Surrogate-model predictions

compound  method  remark  result
R-3m B₆O (0001) on Fm-3m Li₃Sb (111)  ML-r2SCAN+rVV10  -  separation work 1.53 J/m²
Pm-3m YAg (110) on I4/mmm Ca₄P₂O (001)  ML-r2SCAN+rVV10  this method failed a lab check: work of separation  separation work 1.01 J/m²
Cmcm ZrSi (010) on Fm-3m Rh (110)  ML-r2SCAN+rVV10  -  separation work 4.68 J/m²
Fm-3m Cu (111) on Fm-3m Pb (100)  ML-r2SCAN+rVV10  -  separation work 1.78 J/m²
P4/nmm InBi (001) on Pm-3m ZrRu (100)  ML-r2SCAN+rVV10  -  separation work 2.95 J/m²
Fd-3m Ge (110) on Fm-3m Na₂Te (110)  ML-r2SCAN+rVV10  -  separation work 0.66 J/m²
Fm-3m YP (100) on Pm-3m LaMg (110)  ML-r2SCAN+rVV10  -  separation work 1.39 J/m²
Cu (001) bonded to SrMoO₃ (110)  ML-r2SCAN+rVV10  this method has passed no lab check, and failed one on pairs that react  ideal work of separation (W_sep) 1.46 J/m²
Fm-3m SrS(100) on P4/nmm TmOI(001)  ML-r2SCAN+rVV10  -  separation work 0.25 J/m²
Fm-3m Cu(111) on Pnma Ni3B(001)  ML-r2SCAN+rVV10  -  separation work 3.87 J/m²
P21/c As2S3(010) on Pnma ThSe2(001)  ML-r2SCAN+rVV10  -  separation work 0.46 J/m²
Cccm SrGa2Te4(110) on Fm-3m Mg2Si(111)  ML-r2SCAN+rVV10  -  separation work 0.59 J/m²
P-6m2 NbN (10-10) on Fd-3m ZnGa₂O₄ (100)  ML-r2SCAN+rVV10  this method failed a lab check: work of separation  separation work 1.54 J/m²
C2/m Nb₂Se (001) on I4/mmm ZrH₂ (101)  ML-r2SCAN+rVV10  -  separation work 1.35 J/m²
Fd-3m TiW (111) [bcc (111)] on Pm-3m YbHg (111)  ML-r2SCAN+rVV10  -  separation work 2.4 J/m²
P4/nmm TaMoN (001) on P4/nmm PrOI (001)  ML-r2SCAN+rVV10  this method failed a lab check: work of separation  separation work 0.36 J/m²